Surrogate-model predictions

Crystal	Space group	Case	Method	Remark	Result
polar orthorhombic HfO2	-	Na_i interstitial beside Sc on the Hf site	estimated HSE06	-	binding energy evaluated at the host's own trapped hole's level 0.03 eV
4H-SiC	P63mc	substitutional O on the C site and a single Mn interstitial side by side	ML-HSE06	shallow levels aren't counted	position of the +2/+1 level above the VBM 1.11 eV